ML estimates

Q: What does ML-r²SCAN give for orthorhombic SrP6N12H4 (Fmm2, #42)?
A: The predicted band gap is 5.15 eV.